Machine-learning estimates, not calculations

2H-MoS2 (space group P63/mmc, #194), (La_Mo–Ta_Mo) defect complex by surrogate HSE06 (remark: shallow levels aren't counted) → (0/−) charge transition level above the VBM 0.45 eV